Approximate values from a learned model for known or invented materials (not calculations).

Calculations on CaRhSi (P213) with ML-r2SCAN yield a phonon-limited resistivity at 300 K of 42 μΩ cm. Calculations on amorphous SiO2/HfO2 with an oxide layer of 75% Y and 25% Ge with ML-r2SCAN (remark: a learned potential made the glass; this method failed a lab check; the HfO2 is largely crystalline) yield a threshold shift of -0.31 V. Calculations on amorphous Te40P21Se39 with ML-r2SCAN (remark: a learned potential made the glass) yield a static dielectric constant of 20. Calculations on single-layer HfSe$_{2}$ supported on Ir(111) with ML-r²SCAN+rVV10 with HSE06 band edges (remark: this method failed a lab check) yield an electron barrier of 0.4 eV. Calculations on TcMo$_{4}$SiB$_{2}$ (I4/mcm, #140) with ML-r2SCAN yield a plasma frequency of 4.1 eV. Calculations on BiGd$_{2}$Ge$_{2}$ (P4/mbm, #127) with ML-r2SCAN yield a predicted band gap of 0.0 eV. Calculations on Cs2Se (Pnma) with ML-r2SCAN yield a bulk modulus of 13 GPa. Calculations on the Si(100)–Mo$_{2}$N interface, with segregated Se with ML-r²SCAN with HSE06 band edges (remark: this method failed a lab check) yield an electron barrier of 0.4 eV. With ML-r2SCAN, we obtain for ScNaFr$_{2}$F$_{6}$ (Cmcm, #63) a hole mass of 12 m_e. With ML-r2SCAN, we obtain for WNb$_{4}$Ta$_{4}$ (I4/mmm, #139) a formation energy of 0.0 eV per atom. Calculations on the (001) surface of MoLa$_{3}$As$_{5}$ (P2$_{1}$/m, #11) with an ML model of the study of adsorption in HSE06 (starting from r²SCAN's structures) yield an adsorption energy of CO by HSE06 of -0.7 eV. Calculations on non-crystalline Al$_{0.5}$S$_{0.32}$Se$_{0.18}$ with ML-r²SCAN with HSE06's shift (remark: a learned potential made the glass; this method failed a lab check) yield a predicted Tauc gap of 2.7 eV. With ML-r2SCAN, we obtain for non-crystalline Si$_{0.79}$Cr$_{0.21}$ (remark: a learned potential made the glass; the modulus is about 15% above a fully relaxed glass's) a Young's modulus of 117 GPa. Calculations on the (1$\bar{1}$0) surface of Mn$_{9}$O$_{10}$ (P$\bar{1}$, #2) (from the bulk band edges) with ML-r²SCAN+U yield an ionization energy of 4.2 eV. Calculations on the AlSb$_{0.25}$As$_{0.75}$/Ga$_{0.4375}$Al$_{0.5625}$As heterojunction (substrate: GaAs(001)) with ML-HSE06 with spin–orbit coupling (remark: this method failed a lab check) yield an electron barrier from the first layer into the second of 0.3 eV. Calculations on Ga$_{4}$HgRh$_{5}$ (P4/mmm, #123) with ML-r2SCAN yield a predicted band gap of 0.0 eV. Calculations on La4Ge3Sb (Cmmm) with ML-r²SCAN+rVV10 yield a shear modulus of 32 GPa. With ML-r2SCAN, we obtain for the (110) surface of LaP (Fm-3m) a surface energy of 1.0 J/m². Calculations on the (130) surface of GaBe$_{4}$AsSe$_{4}$ (Cmc2$_{1}$, #36) with ML-r2SCAN yield an ionization energy of 5.9 eV. With ML-r²SCAN+rVV10, we obtain for non-crystalline Ga$_{0.49}$S$_{0.23}$In$_{0.15}$Te$_{0.13}$ (remark: a learned potential made the glass) a formation energy of -0.3 eV/atom. With ML-r²SCAN+rVV10, we obtain for the (311) surface of MgLu$_{2}$Te$_{4}$ (Fd$\bar{3}$m, #227) a surface energy of 0.7 J/m². Calculations on the (101) surface of MgPd (P4/mmm, #123) with ML-r2SCAN yield a work function of 4.3 eV. Calculations on I41md NbP(101) on Pnma Sb2S3(100) with ML-r²SCAN+rVV10 with HSE06 band edges (remark: this method failed a lab check) yield an electron barrier of 0.7 eV. With ML-r²SCAN with HSE06's shift, we obtain for non-crystalline zirconium lanthanum oxynitride (Zr$_{0.73}$La$_{0.27}$O$_{1.114}$N$_{0.501}$) (remark: a learned potential made the glass; this method failed a lab check) a predicted Tauc gap of 3.3 eV.